Estimated by a model fitted to DFT

Formula & Theory & Remark & Result \\
\hline
Pd(100) (Fm-3m) covered by Ir2P(111) (Fm-3m) & ML-predicted r2SCAN+rVV10 & - & work of separation (WoS) 3.62 J m⁻² \\
Ni(111) on La2SiO5(−101) (X1 oxyorthosilicate structure) & ML-predicted r2SCAN+rVV10 & this method failed a lab check: a work of adhesion's change between two substrates & interfacial cleavage energy 1.24 J m⁻² \\
LaGaO3(110) (Pnma) covered by Al(111) (Fm-3m) & ML-predicted r2SCAN+rVV10 & this method failed a lab check: work of separation & work of separation (WoS) 1.49 J m⁻² \\
CdGeAs2(110) (I-42d) covered by Cr2AlC(0001) (P63/mmc) & ML-predicted r2SCAN+rVV10 & this method failed a lab check: work of separation & work of separation (WoS) 3.13 J m⁻² \\
NdGa2(0001) (P6/mmm) covered by HfB12(100) (Fm-3m) & ML-predicted r2SCAN+rVV10 & - & work of separation (WoS) 3.45 J m⁻² \\
Pnma CsPbBr3(010) on Fm-3m RbI(100) & ML-predicted r2SCAN+rVV10 & - & work of separation (WoS) 0.28 J m⁻² \\
YbIn(111) (Pm-3m) covered by Bi(0001) (R-3m) & ML-predicted r2SCAN+rVV10 & - & work of separation (WoS) 1.06 J m⁻² \\
NiTiO3(0001) (R-3) covered by YAlO3(110) (Pnma) & ML-predicted r2SCAN+rVV10 & - & work of separation (WoS) 2.23 J m⁻² \\
RuAl(110) (Pm-3m) covered by La2BiO2(101) (I4/mmm) & ML-predicted r2SCAN+rVV10 & - & work of separation (WoS) 1.98 J m⁻² \\
NbAu2(10-10) (P6/mmm) covered by Al(100) (Fm-3m) & ML-predicted r2SCAN+rVV10 & - & work of separation (WoS) 3.96 J m⁻² \\
WTe2(001) (Pmn21) covered by Ta2AlC(0001) (P63/mmc) & ML-predicted r2SCAN+rVV10 & - & work of separation (WoS) 1.7 J m⁻² \\
Li2CN2(101) (I4/mmm) covered by V3S(101) (I-42m) & ML-predicted r2SCAN+rVV10 & this method failed a lab check: work of separation & work of separation (WoS) 0.98 J m⁻² \\
RuAl(110)/MoN(0001) (δ-MoN type) & ML-predicted r2SCAN+rVV10 & this method has passed no lab check, and failed one on pairs that react & interfacial cleavage energy 3.49 J m⁻² \\
Cu2ZnSiS4(010) (Pmn21) covered by HfO2(101) (P42/nmc) & ML-predicted r2SCAN+rVV10 & - & work of separation (WoS) 0.82 J m⁻² \\
TiO2(101) (I41/amd) covered by TaO2(100) (P42/mnm) & ML-predicted r2SCAN+rVV10 & this method failed a lab check: work of separation & work of separation (WoS) 1.59 J m⁻² \\
NbSb2(001) (C2/m) covered by W2C(111) (Pbcn) & ML-predicted r2SCAN+rVV10 & - & work of separation (WoS) 3.78 J m⁻² \\
Cr(110)/C(111) (diamond structure) & ML-predicted r2SCAN+rVV10 & this method failed its lab check & interfacial cleavage energy 2.8 J m⁻² \\
La(100) (Fm-3m) covered by CaTi2O4(001) (Cmcm) & ML-predicted r2SCAN+rVV10 & - & work of separation (WoS) 1.77 J m⁻² \\
MgSiN2(100) (Pna21) covered by Os(0001) (P63/mmc) & ML-predicted r2SCAN+rVV10 & this method failed a lab check: work of separation & work of separation (WoS) 2.48 J m⁻² \\
Fddd TiGe2(111) on Cmcm TiSi2(010) & ML-predicted r2SCAN+rVV10 & - & work of separation (WoS) 2.73 J m⁻² \\
Sb2Se3(100) (Pnma) covered by NaBr(110) (Fm-3m) & ML-predicted r2SCAN+rVV10 & - & work of separation (WoS) 0.24 J m⁻² \\
In(110) (I4/mmm) covered by Nb4O5(100) (P42/nmc) & ML-predicted r2SCAN+rVV10 & - & work of separation (WoS) 2.04 J m⁻² \\
Ru(0001) (P63/mmc) covered by SiTe2(01-11) (P-3m1) & ML-predicted r2SCAN+rVV10 & - & work of separation (WoS) 2.78 J m⁻² \\
Fe(111) (Im-3m) covered by VIr3(111) (Pm-3m) & ML-predicted r2SCAN+rVV10 & - & work of separation (WoS) 4.35 J m⁻² \\
CaSnO3(100) (Pnma) covered by Si(100) (Fd-3m) & ML-predicted r2SCAN+rVV10 & - & work of separation (WoS) 2.4 J m⁻² \\
MgGeP2(110) (I-42d) covered by AlGaN2(010) (Pmc21) [wurtzite (10-10)] & ML-predicted r2SCAN+rVV10 & - & work of separation (WoS) 1.52 J m⁻² \\
P-3m1 Ti2O(0001) on P63/mmc K3Bi(0001) & ML-predicted r2SCAN+rVV10 & this method failed a lab check: work of separation & work of separation (WoS) 0.94 J m⁻² \\
Mo5Ge3(100) (I4/mcm) covered by Nb(100) (Im-3m) & ML-predicted r2SCAN+rVV10 & - & work of separation (WoS) 3.32 J m⁻² \\
Pm-3m ThRh3(100) on Fd-3m MgCu2(111) & ML-predicted r2SCAN+rVV10 & - & work of separation (WoS) 3.89 J m⁻² \\
Cu(111) (Fm-3m) covered by Ti3Al(10-10) (P63/mmc) & ML-predicted r2SCAN+rVV10 & - & work of separation (WoS) 3.62 J m⁻² \\
SiC2N4(110) (Pn-3m) covered by SnO2(100) (P42/mnm) & ML-predicted r2SCAN+rVV10 & - & work of separation (WoS) 0.42 J m⁻² \\
YAg(110) (Pm-3m) covered by Ru2Si(100) (Pnma) & ML-predicted r2SCAN+rVV10 & - & work of separation (WoS) 3.83 J m⁻² \\